Ba4GeAs4 (P-43n), at 300 K | ML-r2SCAN+rVV10 | isotopically pure lattice thermal conductivity 1.45 W/(m K)
SiGa3Te2Se6 (R32, no. 155), evaluated at temperature T = 300 K | ML-r2SCAN+rVV10 | isotopically pure lattice thermal conductivity 1.71 W/(m K)
Zn2Si2As3P (C2), at 300 K | ML-r²SCAN | isotopically pure lattice thermal conductivity 21.6 W/(m K)
TcGeMoI4Br7 (P21, no. 4) | ML-r2SCAN+rVV10 | mean κ_lat at 300 K with no phonon–isotope scattering (r2SCAN phonon BTE) 0.44 W/(m K)
Sr3Al2WO9 (P-3m1, no. 164) | ML-r²SCAN | mean κ_lat at 300 K with no phonon–isotope scattering (r2SCAN phonon BTE) 8.4 W/(m K)
BaSrTiF6 (Aea2, no. 41), evaluated at temperature T = 300 K | ML-r2SCAN+U | isotopically pure lattice thermal conductivity 1.53 W/(m K)
RbLaO2 (R-3m, no. 166) | ML-r²SCAN | mean κ_lat at 300 K with no phonon–isotope scattering (r2SCAN phonon BTE) 4.3 W/(m K)
C4H10DyN3O12 (P-1), at 300 K | ML-r²SCAN | isotopically pure lattice thermal conductivity 1.08 W/(m K)
SrPb2O3 (Pnma, no. 62), temperature: 300 | ML-r²SCAN | mean κ_lat at 300 K with no phonon–isotope scattering (r2SCAN phonon BTE) 3.08 W/(m K)
ordered Mg0.6Zn0.4Te0.2Se0.8 (Imm2, no. 44), evaluated at temperature T = 300 K | ML-r2SCAN+rVV10 | isotopically pure lattice thermal conductivity 9.8 W/(m K)
β-AgIO3 | ML-r²SCAN | mean κ_lat at 300 K with no phonon–isotope scattering (r2SCAN phonon BTE) 0.87 W/(m K)
La2ScGaS6 (P21/c, no. 14), temperature: 300 | ML-r²SCAN | mean κ_lat at 300 K with no phonon–isotope scattering (r2SCAN phonon BTE) 1.72 W/(m K)